These notes report only estimates from a machine-learned model of what the named methods would give, not calculations or measurements. Some random noise has been added.

For the complex formed when the S_i defect joins a dopant-vacancy complex of composition InV in α-germanium (remark: all defects neutral), the incremental interstitial binding energy at the ML-predicted HSE06 level of theory is 3.27 eV.
Property: binding energy Eb (positive if bound) for neutral pair from neutral constituents; system: Ru on Ge's site next to interstitial Ru in zinc-blende SiGe (F-43m, an ordered alloy); ML-predicted HSE06 value: about 2.0 eV.
ML-predicted HSE06 puts the binding energy (positive if they attract) (between neutral defects) for Mo on Si's site next to interstitial N in diamond cubic Si (Fd-3m) at 2.0 eV.
Checked the ML-predicted HSE06 binding energy of the complex (neutral pair from neutral constituents, positive = bound) for Bi on Si's site next to Y on Ge's site in zinc-blende SiGe (F-43m, an ordered alloy) and got 2.5 eV.
For the binding energy (positive if they attract) (between neutral defects) for interstitial copper complexed with interstitial hafnium in diamond-cubic Ge, the ML-predicted HSE06 value is 0.43 eV.
When the Ca(Ge)-La(Ge) associate in zinc-blende SiGe (ordered alloy phase) is treated with ML-predicted HSE06, the binding energy Eb (neutral defects, > 0 is attractive) is 1.2 eV.
We report the ML-predicted HSE06 binding energy (neutral defects, positive if bound) for Ge-site Pd neighboring Ge-site Sc in zinc-blende SiGe (F-43m, ordered alloy) as 0.2 eV.
The table lists the ML-predicted HSE06 association energy (energy released on pairing) for neutral defects for a pair made of a substitutional Cu impurity and a substitutional Li impurity in Ge as 1.25 eV.
